Estimated by a model fitted to DFT

With estimated r²SCAN+rVV10, we obtain for a Bi₂Te₂Se(0001)/BaAgP(0001) stack a work of separation of 0.7 J/m². Calculations on an Y₂BiO₂(101)/CdCl₂(0001) stack with estimated r²SCAN+rVV10 (remark: this method failed a lab check: work of separation) yield a work of separation of 0.48 J/m². Calculations on a CoAl(111)/TiSi₂(010) (Cmcm) stack with estimated r²SCAN+rVV10 yield a work of separation of 4.92 J/m². Calculations on an AcH₂(110)/AlGaAs₂(112) [zincblende (110)] stack with estimated r²SCAN+rVV10 (remark: this method failed a lab check: work of separation) yield a work of separation of 1.44 J/m². Calculations on a Ta₂GaC(0001)/TiSb₂(112) stack with estimated r²SCAN+rVV10 yield a work of separation of 3.67 J/m². With estimated r²SCAN+rVV10, we obtain for I4/mmm Pt2Si(112) on C2/c ZrMo2O8(001) (remark: this method failed a lab check: work of separation) a work of separation of 0.77 J/m². With estimated r²SCAN+rVV10, we obtain for a RuAl(110)/MgMoN₂(101̄0) stack (remark: this method failed a lab check: work of separation) a work of separation of 2.17 J/m². With estimated r²SCAN+rVV10, we obtain for the Ca(111)/α-silicon nitride-type Si₃N₄(101̄0) interface (remark: this method failed its lab check) a work of separation of 2.81 J/m². Calculations on a NiSi(011)/Ag(111) stack with estimated r²SCAN+rVV10 yield a work of separation of 2.19 J/m². With estimated r²SCAN+rVV10, we obtain for Pm-3m ScPd3(111) on Pm-3m TaIr3(111) a work of separation of 4.9 J/m². With estimated r²SCAN+rVV10, we obtain for Pnnm CuSe2(001) on Pnma TiB(101) a work of separation of 4.24 J/m². With estimated r²SCAN+rVV10, we obtain for the Re(0001)/Mo-terminated MoB₂(0001) interface (remark: this method has passed no lab check, and failed one on pairs that react) a work of separation of 5.22 J/m². With estimated r²SCAN+rVV10, we obtain for the Zr(0001)/B-terminated ZrB₂(0001) interface (remark: this method has passed no lab check, and failed one on pairs that react) a work of separation of 7.97 J/m². Calculations on a Zr₂Ni(110)/TiO₂(101) (P4₂/mnm) stack with estimated r²SCAN+rVV10 (remark: this method failed a lab check: work of separation) yield a work of separation of 3.3 J/m². Calculations on Cmmm Ta5B6(010) on I4/mmm TaNi2(112) with estimated r²SCAN+rVV10 yield a work of separation of 5.86 J/m². With estimated r²SCAN+rVV10, we obtain for Pm-3m HoHg(111) on P63mc AlN(10-10) (remark: this method failed a lab check: work of separation) a work of separation of 2.38 J/m². Calculations on an Ag(110)/Ir₂Si(100) stack with estimated r²SCAN+rVV10 yield a work of separation of 2.8 J/m². Calculations on the Ca(111)/Sr-terminated SrZrO₃(101) interface with estimated r²SCAN+rVV10 (remark: this method failed a lab check: a work of adhesion's change between two substrates) yield a work of separation of 0.93 J/m². Calculations on a SiC(110) (F4̄3m)/TiO₂(101) (I4₁/amd) stack with estimated r²SCAN+rVV10 yield a work of separation of 1.74 J/m². Calculations on a TiO₂(101) (P4₂/mnm)/Rb₂O(111) stack with estimated r²SCAN+rVV10 yield a work of separation of 0.5 J/m². With estimated r²SCAN+rVV10, we obtain for an AlInAs₂(001) [zincblende (100)]/MgO(100) stack a work of separation of 0.65 J/m². With estimated r²SCAN+rVV10, we obtain for a Ru₂Si(001)/BaMoO₃(100) stack a work of separation of 2.25 J/m². Calculations on an In(110)/TaS₃(102̄) stack with estimated r²SCAN+rVV10 yield a work of separation of 0.46 J/m². Calculations on a TiB₂(101̄1)/YPt₃(110) stack with estimated r²SCAN+rVV10 yield a work of separation of 4.25 J/m². Calculations on a ScPt₃(110)/NbP(101) stack with estimated r²SCAN+rVV10 yield a work of separation of 3.87 J/m². Calculations on a Nb(100)/TiSe(101̄0) stack with estimated r²SCAN+rVV10 yield a work of separation of 2.61 J/m². Calculations on Pm-3m PdCu3(100) on P6/mmm BaAg5(11-21) with estimated r²SCAN+rVV10 yield a work of separation of 2.44 J/m². With estimated r²SCAN+rVV10, we obtain for Pm-3m ScAl3(110) on I4/mmm Na2HgO2(110) (remark: this method failed a lab check: work of separation) a work of separation of 2.52 J/m². With estimated r²SCAN+rVV10, we obtain for P4/mmm NbRu(101) on P4/mmm MnGa(001) a work of separation of 4.17 J/m². Calculations on a Ta₂C(011̄1)/SnNb₂O₆(100) stack with estimated r²SCAN+rVV10 (remark: this method failed a lab check: work of separation) yield a work of separation of 1.31 J/m². With estimated r²SCAN+rVV10, we obtain for CuPd(110) on Si3N4(10−10) (β-silicon nitride structure) (remark: this method failed its lab check) a work of separation of 2.31 J/m². Calculations on P-3m1 Ge2Sb2Te5(0001) on Fm-3m CaF2(110) with estimated r²SCAN+rVV10 yield a work of separation of 0.27 J/m².